Neural-network predictions (not simulated directly)

ML-r2SCAN+rVV10 run on L12 CuAu₃(111) with a cubic TiN(100) overlayer (remark: this method failed a lab check) finished: work per unit area to separate the interface into two free surfaces = 1.59 J m⁻²
ML-r2SCANh run on CaO₁₃Ti₄Zr₂ (Cc) finished: formation energy per atom = -3.48 eV atom⁻¹